Estimates, from a fitted model

# ML-estimated C_44 [GPa]; ML-estimated Debye temperature [kelvin]; ML-estimated bulk modulus [GPa]; ML-estimated hardness [GPa]; ML-estimated formation enthalpy [eV/atom]
Sb0.9S0.1 (R-3m) is 26 180 38.2 0.9 -0.07
NbP2 is 130 600 181 11 -0.77
Fe0.32Mn0.68 is 120 440 134 6.0 -0.05
Cl6MnTb2 is 13 210 34.5 1.4 -2.3
Tb2Ti2Se7 is 29 240 70 2.7 -1.6
Ag0.4Ni0.6 is 64 310 143 2.3 0.11
TbTi0.95Ru0.05O3 is 75 470 171 12 -3.6
V3.9Si0.1 is 36 410 165 2.7 -0.08